A fitted model's guesses for possibly hypothetical materials (not simulated directly)

1. amorphous silicon tantalum titanium oxynitride (Si0.47Ta0.44Ti0.09O1.755N0.31): ML-DFT-HSE06 (remark: a learned potential made the glass) estimated gap with tail states 3.65 eV
2. a-SiO2/a-HfO2 (oxide layer: 75% Ca + 25% Sc): ML-DFT-r2SCAN (remark: a learned potential made the glass; this method failed a lab check; the HfO2 is largely crystalline) threshold shift -0.694 V
3. PtPd2Mg6 [P-3m1, no. 164]: ML-DFT-r2SCAN shear modulus 28.8 GPa
4. CuPd(110) on KCl(001) (rock salt structure): ML-r²SCAN+rVV10 with HSE06 band edges electron barrier 2.90 eV
5. amorphous silicon zinc oxynitride (Si0.91Zn0.09O0.258N1.101): ML-r²SCAN+rVV10 (remark: a learned potential made the glass) formation energy -1.33 eV/atom
6. PdBa [Cmcm, no. 63], palladium–barium anti-site defect pair, charge: 0: ML-DFT-r2SCAN energy to exchange two nearby atoms 4.43 eV
7. trigonal MgBr2 (0001) covered by hexagonal MoSe2 (0001): ML-r²SCAN+rVV10 (remark: this method failed a lab check) work of separation 0.24 J/m²
8. body-centered tetragonal In, isolated Rh impurity: ML-DFT-r2SCAN heat of solution from its element -0.12 eV
9. PbBa4Se5 (130) surface [I4, no. 79], from the bulk band edges: ML-DFT-r2SCAN ionization energy 4.54 eV
10. cubic Rb2O (110) covered by fcc Ac (100): ML-r²SCAN+rVV10 (remark: this method failed a lab check) work of separation 1.13 J/m²
11. Bi3Tl on amorphous HfO2 with 7 O/nm² between them: ML-DFT-r2SCAN (remark: a learned potential made the glass; this method failed a lab check) effective work function 5.08 eV
12. Si0.25Ge0.75/Si0.15625Ge0.84375 heterojunction (substrate: GaAs0.9375P0.0625(110)): ML-HSE06 with spin–orbit coupling (remark: this method failed a lab check) hole barrier from the first layer into the second -0.07 eV
13. NaGaSi [P4/nmm]: ML-DFT-r2SCAN plasma frequency 3.10 eV
14. ZrPt3/AlGaSb2 (001): ML-r²SCAN with HSE06 band edges (remark: this method failed a lab check) electron barrier 0.52 eV
15. Bi3Gd5 (0001) surface [P63/mcm, no. 193]: ML-r²SCAN+rVV10 surface energy 0.99 J/m2
16. amorphous Ti0.48Si0.29Ta0.14Sr0.09O1.98: ML-DFT-r2SCAN (remark: a learned potential made the glass) formation energy -2.98 eV/atom
17. MgAg2SiS4 [Pmn21, no. 31]: ML-DFT-r2SCAN static dielectric constant 7.7
18. P-Cu2MoS4, Tm substituting for Cu: ML-DFT-HSE06 (remark: further charges may be stable; 4f levels left out) transition level above valence band (+1/0) 1.42 eV
19. Ta3B4/H-terminated diamond (111): ML-DFT-r2SCAN interface energy 1.82 J/m²
20. SrSiCl6 [C2/c], (111) surface: ML-r²SCAN+rVV10 ionization energy 7.72 eV
21. NbTaSc2B7 [P-1, no. 2]: ML-DFT-r2SCAN bulk modulus 240 GPa
22. Bi2OTe2 [Ibam]: ML-r²SCAN+rVV10 hole mass 0.32 m_e
23. CuZn(110) on SnO2(101) (rutile structure): ML-r²SCAN+rVV10 with HSE06 band edges electron barrier -0.08 eV
24. Sc5P2Se [Pnma, no. 62]: ML-DFT-r2SCAN bulk modulus 93 GPa
25. amorphous Zr59Hf27La14 oxynitride with 27% N: ML-r²SCAN+rVV10 (remark: a learned potential made the glass) formation energy -3.12 eV/atom
26. Au [Fm-3m], dilute Sr solute: ML-DFT-r2SCAN heat of solution from its element -1.39 eV
27. GaN with an a-LaLuO3 overlayer: ML-r²SCAN with hybrid band edges (remark: a learned potential made the glass; this method failed a lab check) electron barrier 1.59 eV
28. amorphous Hf0.53Ti0.34Ta0.13O2.06: ML-r²SCAN+rVV10 (remark: a learned potential made the glass) density 7.53 g/cm³
29. amorphous Ta76Ge24 oxide: ML-r²SCAN+rVV10 (remark: a learned potential made the glass) Young's modulus 85 GPa
30. MgMn3Cl8 [P6322]: ML-r²SCAN+U+rVV10 mean electron effective mass 4.8 m_e
31. Ti13Si2Hg6O9 [P-3m1, no. 164]: ML-DFT-r2SCAN bulk modulus 121 GPa
32. Pt3Ti2ZrO12 [Pmn21, no. 31], temperature: 300 K: ML-DFT-r2SCAN isotopically pure lattice thermal conductivity 10.6 W/(m K)